These calculated values have been blurred a little, so none is exact

{"formula": "HfO2", "sg": "Pca21", "case": "vacancy of Hf next to a vacancy of O", "xc": "approximate hybrid DFT (HSE06)", "remark": "v_Hf–v_O(-6) may not be converged; v_Hf(-4) may not be converged; v_Hf can rearrange into a lower defect", "association energy (energy released on pairing) for V_{Hf}′′′′ + V_{O}′′ ⇌ (V_{Hf}-V_{O})′′′′′′ [eV]": -0.35}